Formula & Symmetry & Method & Predicted band gap [eV] \\
\hline
rhombohedral LaHfSbO$_{6}$ & R3m & ML-HSE06 & 5.17 \\
monoclinic PdZrO$_{3}$ & P2$_{1}$/m & ML-HSE06 & 2.18 \\
tetragonal LuGaF$_{6}$ & P-4m2 & ML-HSE06 & 8.80 \\
Ca6CeU4Ni3O22 & C2 & ML-HSEsol & 2.27 \\
triclinic C$_{26}$H$_{16}$N$_{2}$S$_{2}$ & P-1 & ML-HSE06 & 2.04 \\
SrBe15O16 & P3 & ML-HSE06 & 7.24 \\
rhombohedral La$_{8}$PtSe$_{4}$Ga$_{3}$ & R-3m & ML-HSE06 & 0.00 \\
orthorhombic NaAg$_{3}$Cl$_{6}$ & Cmmm & ML-HSE06 & 0.00 \\
tetragonal CoRuIn$_{2}$ & P4/mmm & ML-HSE06 & 0.00 \\
RaLa2Mn6Pd7O24 & R-3 & ML-HSE06 & 1.24 \\
triclinic VN$_{3}$S$_{2}$Cl$_{2}$ & P-1 & ML-HSE06 & 1.74 \\
monoclinic Ba$_{8}$Hg$_{4}$Te$_{3}$S$_{9}$ & Cc & ML-DD-RSH-CAM with spin-orbit coupling & 2.58 \\
PbPt3CdZn4Sn3O16 & P1 & ML-GW (G₀W₀@r2SCAN) & 1.67 \\
tetragonal CsRbGeI$_{4}$ & I4mm & ML-HSE06 & 1.26 \\
monoclinic Sr$_{2}$FeCu$_{2}$WF$_{14}$ & Cm & ML-HSE06 & 1.29 \\
orthorhombic Si$_{2}$Ge$_{14}$MoW$_{7}$S$_{48}$ & Pmm2 & ML-HSE06 & 1.10 \\